{"compound": "Zr3B2Pb3N10", "space_group": "P2/m, no. 10", "method": "ML-r²SCAN", "effective mass of a hole (m*_h) [mₑ]": 0.92}
{"compound": "KInBr4", "space_group": "Pnna", "method": "an ML model of a calculation of effective masses (r2SCAN on HSE06's structure, without spin-orbit coupling)", "direction-averaged hole mass [mₑ]": 4.5}
{"compound": "Mn5ZrO4(BO3)2", "space_group": "Pnma, no. 62", "method": "ML-r2SCAN+U, averaged at 300 K, over all directions", "direction-averaged hole mass [mₑ]": 6.1}
{"compound": "ZrTaV5Fe2P6O29", "space_group": "P1, no. 1", "method": "ML-r2SCAN+U", "effective mass of a hole (m*_h) [mₑ]": 28.5}
{"compound": "Péligot's salt (KCrO3Cl)", "method": "ML-r²SCAN", "effective mass of a hole (m*_h) [mₑ]": 12.9}
{"compound": "NaScP2Se7", "space_group": "P-1, no. 2", "method": "ML-r²SCAN", "effective mass of a hole (m*_h) [mₑ]": 2.26}
{"compound": "TlCd2F5", "space_group": "C2/c, no. 15", "method": "ML-r²SCAN", "effective mass of a hole (m*_h) [mₑ]": 2.80}
{"compound": "K3LaBi2Sb2Te2S7", "space_group": "C2", "method": "ML-r2SCAN+rVV10", "effective mass of a hole (m*_h) [mₑ]": 0.86}
{"compound": "Rb2LiCuSi6", "space_group": "P-42m, no. 111", "method": "ML-r²SCAN", "effective mass of a hole (m*_h) [mₑ]": 0.51}
{"compound": "CaTi4O8", "space_group": "P-1, no. 2", "method": "ML-r2SCAN+U", "effective mass of a hole (m*_h) [mₑ]": 6.6}
{"compound": "C22H38F6CoN8O4P", "space_group": "P-1, no. 2", "method": "ML-r2SCAN+rVV10", "effective mass of a hole (m*_h) [mₑ]": 25.4}
{"compound": "NaVO3 (sodium trioxovanadate(V))", "space_group": "Pna2_1, no. 33", "method": "ML-r²SCAN", "effective mass of a hole (m*_h) [mₑ]": 8.5}
{"compound": "NiV2O6 (nickel(II) metavanadate)", "space_group": "Pmc2_1, no. 26", "method": "ML-r2SCAN+U", "effective mass of a hole (m*_h) [mₑ]": 5.4}
{"compound": "KPb2InBr6", "space_group": "R3, no. 146", "method": "ML-r2SCAN+rVV10", "effective mass of a hole (m*_h) [mₑ]": 1.23}
{"compound": "Ac3CuSiS7", "space_group": "P63", "method": "ML-r2SCAN+rVV10, without spin-orbit coupling, averaged at 300 K, over all directions", "direction-averaged hole mass [mₑ]": 1.86}
{"compound": "Cs2PbRuO4", "space_group": "I-4", "method": "ML-r²SCAN", "effective mass of a hole (m*_h) [mₑ]": 6.8}